# Predictions of a model fitted to DFT for materials that may not exist

crystal	method	remark	result
BaTe(100) [Fm3̄m]/Si₃N₄(101̄0) [P31c] junction	ML-r²SCAN+rVV10 with HSE06 band edges	-	ΔEv (BaTe relative to Si₃N₄) 1.53 eV
R-3m Ca2AsI(10-14) on P63/mmc MoTe2(0001), fit 2	ML-r²SCAN+rVV10 with HSE06 band edges	-	ΔEv (Ca₂AsI relative to MoTe₂) 0.55 eV
PbTiO₃(100) [P4mm]/MoTe₂(0001) [P6₃/mmc] junction	ML-r²SCAN+rVV10 with HSE06 band edges	-	ΔEv (PbTiO₃ relative to MoTe₂) -0.69 eV
MoO₃(100) [Pnma]/Cu₃PSe₄(010) [Pmn2₁] junction	ML-r²SCAN+rVV10 with HSE06 band edges	-	ΔEv (MoO₃ relative to Cu₃PSe₄) -2.50 eV
GeTe(111) [Fm3̄m]/Sr₂Ta₂O₇(010) [Cmcm] junction	ML-r²SCAN+rVV10 with HSE06 band edges	-	ΔEv (GeTe relative to Sr₂Ta₂O₇) 3.62 eV
ZrGeO₄(112) [I4₁/a]/InSiTe₃(0001) [P3̄1m] junction	ML-r²SCAN+rVV10 with HSE06 band edges	-	ΔEv (ZrGeO₄ relative to InSiTe₃) -3.21 eV
R3m BaTiO3(11-20) on P-3m1 CaI2(0001)	ML-r²SCAN+rVV10 with HSE06 band edges	-	ΔEv (BaTiO₃ relative to CaI₂) -0.09 eV
SrCO₃(001) [Pnma]/SrF₂(111) [Fm3̄m] junction, fit 2	ML-r²SCAN+rVV10 with HSE06 band edges	-	ΔEv (SrCO₃ relative to SrF₂) 2.82 eV
GeSe(100) [Pnma]/GaAs(110) [F4̄3m] junction	ML-r²SCAN+rVV10 with HSE06 band edges	-	ΔEv (GeSe relative to GaAs) 0.01 eV
CaH₂(001) [Pnma]/AlInAs₂(001) [P4̄m2] [zincblende (100)] junction	ML-r²SCAN+rVV10 with HSE06 band edges	-	ΔEv (CaH₂ relative to AlInAs₂) -1.85 eV
Te₂O₅(100) [P2₁]/Ba₂HfS₄(110) [I4/mmm] junction	ML-r²SCAN+rVV10 with HSE06 band edges	-	ΔEv (Te₂O₅ relative to Ba₂HfS₄) -1.85 eV
Mg₃Sb₂(0001) [P3̄m1]/TiO₂(110) [P4₂/mnm] junction	ML-r²SCAN+rVV10 with HSE06 band edges	-	ΔEv (Mg₃Sb₂ relative to TiO₂) 3.21 eV
BaS(100) [Fm3̄m]/La₄Ti₃O₁₂(011̄2) [R3̄] junction	ML-r²SCAN+rVV10 with HSE06 band edges	-	ΔEv (BaS relative to La₄Ti₃O₁₂) 1.26 eV
CaCd₂Sb₂(0001) [P3̄m1]/Li₂Te(111) [Fm3̄m] junction	ML-r²SCAN+rVV10 with HSE06 band edges	-	ΔEv (CaCd₂Sb₂ relative to Li₂Te) 1.56 eV
Fdd2 Ba3P4(110) on P63/mmc BaAgP(10-10)	ML-r²SCAN+rVV10 with HSE06 band edges	-	ΔEv (Ba₃P₄ relative to BaAgP) -0.68 eV
Al₄CO₄(110) [Cmc2₁]/Ba₃TiS₅(001) [I4/mcm] junction	ML-r²SCAN+rVV10 with HSE06 band edges	-	ΔEv (Al₄CO₄ relative to Ba₃TiS₅) -1.94 eV
Pr₂O₂S(0001) [P3̄m1]/InSe(0001) [P6₃/mmc] junction	ML-r²SCAN+rVV10 with HSE06 band edges	4f levels left out	ΔEv (Pr₂O₂S relative to InSe) 0.12 eV
InAs(110) [F4̄3m]/BaTe(100) [Fm3̄m] junction	ML-r²SCAN+rVV10 with HSE06 band edges	-	ΔEv (InAs relative to BaTe) 0.43 eV
NaCl(110) [Fm3̄m]/InGaZnO₄(112̄0) [R3m] junction	ML-r²SCAN+rVV10 with HSE06 band edges	-	ΔEv (NaCl relative to InGaZnO₄) -1.04 eV
FeS₂(100) [Pa3̄]/KMgF₃(100) [Pm3̄m] junction	ML-r²SCAN+rVV10 with HSE06 band edges	-	ΔEv (FeS₂ relative to KMgF₃) 2.58 eV
BaSe₃(101) [P4̄2₁m]/InAs(110) [F4̄3m] junction	ML-r²SCAN+rVV10 with HSE06 band edges	-	ΔEv (BaSe₃ relative to InAs) -0.61 eV
P63/mmc BN(0001) on R-3m LiRhO2(0001)	ML-r²SCAN+rVV10 with HSE06 band edges	-	ΔEv (BN relative to LiRhO₂) -3.00 eV
CaO(100) [Fm3̄m]/AgGaSe₂(101) [I4̄2d] junction	ML-r²SCAN+rVV10 with HSE06 band edges	-	ΔEv (CaO relative to AgGaSe₂) -0.92 eV
La₂SiO₅(100) [P2₁/c]/Sr₃SiO(100) [Pnma] junction	ML-r²SCAN+rVV10 with HSE06 band edges	-	ΔEv (La₂SiO₅ relative to Sr₃SiO) -4.65 eV
SrBi₂O₄(100) [C2/m]/Lu₂SiO₅(101̄) [C2/c] junction	ML-r²SCAN+rVV10 with HSE06 band edges	-	ΔEv (SrBi₂O₄ relative to Lu₂SiO₅) 1.22 eV
P63mc ZnO(11-20) on P42/mnm TiO2(100)	ML-r²SCAN+rVV10 with HSE06 band edges	-	ΔEv (ZnO relative to TiO₂) 0.12 eV
LuNbO₄(110) [C2/c]/Ga₂O₃(0001) [R3̄c] junction	ML-r²SCAN+rVV10 with HSE06 band edges	-	ΔEv (LuNbO₄ relative to Ga₂O₃) 0.10 eV
R-3m KLuS2(10-14) on F-43m ScPdSb(110)	ML-r²SCAN+rVV10 with HSE06 band edges	-	ΔEv (KLuS₂ relative to ScPdSb) -2.59 eV
BaZnF₄(010) [Cmc2₁]/Ge(110) [Fd3̄m] junction	ML-r²SCAN+rVV10 with HSE06 band edges	-	ΔEv (BaZnF₄ relative to Ge) -5.58 eV
P63mc AlN(10-10) on Pnma BaCS3(001), fit 3	ML-r²SCAN+rVV10 with HSE06 band edges	-	ΔEv (AlN relative to BaCS₃) -0.26 eV
R-3m KYS2(0001) on P42/mnm TiO2(100)	ML-r²SCAN+rVV10 with HSE06 band edges	-	ΔEv (KYS₂ relative to TiO₂) 2.77 eV
Ba₂Bi₂O₅(100) [P2₁/c]/BaSiF₆(112̄0) [R3̄m] junction	ML-r²SCAN+rVV10 with HSE06 band edges	-	ΔEv (Ba₂Bi₂O₅ relative to BaSiF₆) 4.50 eV